These calculated values have been blurred a little, so none is exact.

Approximate r2SCAN | diffusion of interstitial Si in tetragonal strontium titanium oxide (charge state +4) | three-dimensional migration energy | about 1.29 eV
Approximate HSE06 puts the migration barrier within the (0 0 1) plane for F migration by the vacancy mechanism in ZnO (P63mc, wurtzite, on O's site, paired with a vacancy of O, charge +3) (remark: The guest and the vacancy have formal charges of one sign, so they may repel, and be kept together only by the definition; The lowest form's or the saddle's largest moves, in the smaller cell and then in HSE06, add up to over 0.8 Å, so HSE06's value is less sure) at 1.87 eV.
The approximate HSE06 value of the three-dimensional migration energy for vacancy-assisted diffusion of substitutional As on Si sites in diamond-cubic elemental silicon (charge state -1, unpaired electrons: 2) (remark: If the spin changes on the way, to 0 unpaired electrons, the barrier in r2SCAN could be as low as 1.15 eV; If the spin changes on the way, to 0 unpaired electrons, the barrier in HSE06 could be as low as 1.19 eV) is 1.2 eV.
We consider diffusion of interstitial Si in zinc-blende cadmium(II) telluride (charge state +2), for which the approximate HSE06 three-dimensional migration energy is about 0.99 eV.
The approximate HSE06 number for the three-dimensional migration energy of diffusion of interstitial Mn in zinc-blende boron monoarsenide (charge state +1, unpaired electrons: 4) is about 1.47 eV.
In the approximate r2SCAN description of diffusion of interstitial Be in rutile germanium oxide (charge state +2), the barrier to migration in the [0 0 1] direction is 0.80 eV.
The three-dimensional migration energy for As migration by the interstitial mechanism in SiC (F-43m, 3C, charge +1, unpaired electrons: 2) (remark: If the spin changes on the way, to 0 unpaired electrons, the barrier in r2SCAN could be as low as 3.18 eV; If the spin changes on the way, to 0 unpaired electrons, the barrier in HSE06 could be as low as 3.10 eV), according to approximate r2SCAN, is 3.4 eV.
Turning to diffusion of interstitial Sn in monoclinic zirconium oxide (charge state +4), the approximate HSE06 barrier to migration in the [1 0 1] direction amounts to about 2.2 eV.
